Estimated by a model fitted to DFT

Formula; Symmetry; Case; Method; Remark; Result
tetragonal TiSrO3; I4/mcm; defect pair of a substitutional silver impurity at the titanium site and a substitutional zirconium impurity at the strontium site; ML-predicted HSE06 hybrid DFT; -; binding energy of the complex for (Ag_Ti-Zr_Sr)^3+ from Ag_Ti^+ + Zr_Sr^2+ (energy cost of separating the pair) 0.23 eV
2H-MoS2; P63/mmc; defect pair of a substitutional scandium impurity at the molybdenum site and a substitutional titanium impurity at the molybdenum site; surrogate HSE06 hybrid DFT; -; binding energy of the complex for neutral defects (energy cost of separating the pair) 0.22 eV
cubic In2O3; -; defect pair of a substitutional iodine impurity at the oxygen site and an interstitial lithium atom; surrogate HSE06 hybrid DFT; -; binding energy of the complex for Fermi energy at the conduction band edge (energy cost of separating the pair) -0.15 eV
BN; F-43m; Ca on B's site next to a vacancy of B; estimated HSE06 hybrid DFT; shallow levels aren't counted; ε(0/−) − E_v 1.88 eV
wurtzite GaN; -; defect pair of a substitutional carbon impurity at the gallium site and an interstitial lithium atom; ML-predicted HSE06 hybrid DFT; shallow levels aren't counted; ε(+/0) − E_v 2.9 eV
quartz (SiO2); P3221; defect pair of a substitutional magnesium impurity at the silicon site and a substitutional zinc impurity at the silicon site; ML-predicted HSE06 hybrid DFT; shallow levels aren't counted; ε(3−/4−) − E_v 4.87 eV
4H-SiC; -; defect pair of a substitutional indium impurity at the silicon site and an interstitial potassium atom; ML-HSE06 hybrid DFT; -; binding energy of the complex for neutral defects (energy cost of separating the pair) 3.43 eV
C-type Sc2O3; -; defect pair of a substitutional magnesium impurity at the scandium site and a substitutional tin impurity at the scandium site; surrogate HSE06 hybrid DFT; -; binding energy of the complex for Fermi energy at mid-gap (energy cost of separating the pair) 0.31 eV
zincblende InP; -; nickel–vacancy pair moving on the indium sublattice, 2- charge state; ML-predicted r2SCAN meta-GGA; -; migration barrier 2.08 eV
ZnGaInO4; P2/m; defect pair of a substitutional germanium impurity at the gallium site and an interstitial lithium atom, ordered alloy structure; ML-HSE06 hybrid DFT; -; binding energy of the complex for Fermi energy at the conduction band edge (energy cost of separating the pair) -0.34 eV
HfZrO4; Pc; Ba on Hf's site next to a vacancy of Hf, an ordered alloy; ML-predicted HSE06 hybrid DFT; shallow levels aren't counted; ε(0/−) − E_v 1.58 eV
baddeleyite (ZrO2); -; defect pair of a substitutional lutetium impurity at the zirconium site and a substitutional yttrium impurity at the zirconium site; ML-predicted HSE06 hybrid DFT; shallow levels aren't counted; ε(+/0) − E_v 0.38 eV
β-Si3N4; P63/m; defect pair of a substitutional cadmium impurity at the silicon site and a substitutional magnesium impurity at the silicon site; estimated HSE06 hybrid DFT; -; binding energy of the complex for (Cd_Si-Mg_Si)^2- from Cd_Si^- + Mg_Si^- (energy cost of separating the pair) 0.05 eV
zinc-blende GaAs; F-43m; S on As's site next to interstitial Na; ML-estimated HSE06 hybrid DFT; -; binding energy of the complex for (S_As-Na_i)^0 from S_As^+ + Na_i^+ + 2 e⁻ (energy cost of separating the pair) 0.04 eV
zincblende ZnSe; F-43m; defect pair of a substitutional indium impurity at the zinc site and the zinc vacancy; surrogate HSE06 hybrid DFT; shallow levels aren't counted; E_c − ε(0/−) 2.03 eV
cubic BAs; F-43m; defect pair of a substitutional calcium impurity at the boron site and a substitutional oxygen impurity at the arsenic site; estimated HSE06 hybrid DFT; shallow levels aren't counted; ε(+/0) − E_v 0.14 eV
corundum Al2O3; -; bromine–vacancy pair moving on the oxygen sublattice, 1+ charge state; ML-estimated r2SCAN meta-GGA; -; migration barrier 4.72 eV
zircon-type HfSiO4; -; defect pair of a substitutional boron impurity at the silicon site and a substitutional zirconium impurity at the hafnium site; surrogate HSE06 hybrid DFT; shallow levels aren't counted; ε(+/0) − E_v 0.62 eV
2H-AlN; -; defect pair of a substitutional indium impurity at the aluminum site and a substitutional molybdenum impurity at the aluminum site; ML-predicted HSE06 hybrid DFT; -; binding energy of the complex for (In_Al-Mo_Al)^+ from In_Al^0 + Mo_Al^+ (energy cost of separating the pair) 0 eV
CaF2; Fm-3m; S migration by the interstitial mechanism, fluorite-type, charge -2; ML-predicted HSE06 hybrid DFT; -; migration barrier 1.14 eV
wurtzite ZnO; -; defect pair of a substitutional carbon impurity at the oxygen site and a substitutional phosphorus impurity at the oxygen site; estimated HSE06 hybrid DFT; shallow levels aren't counted; E_c − ε(4+/3+) 2.39 eV
beta-Ga2O3; -; defect pair of a substitutional calcium impurity at the gallium site and an interstitial chromium atom; ML-estimated HSE06 hybrid DFT; -; binding energy of the complex for (Ca_Ga-Cr_i)^2+ from Ca_Ga^- + Cr_i^3+ (energy cost of separating the pair) 1.46 eV
α-quartz GeO2; -; defect pair of a substitutional magnesium impurity at the germanium site and a substitutional titanium impurity at the germanium site; ML-HSE06 hybrid DFT; shallow levels aren't counted; ε(−/2−) − E_v 3.14 eV
sinoite (Si2N2O); -; defect pair of a substitutional selenium impurity at the nitrogen site and the silicon vacancy; surrogate HSE06 hybrid DFT; -; binding energy of the complex for Fermi energy at mid-gap (energy cost of separating the pair) 4.47 eV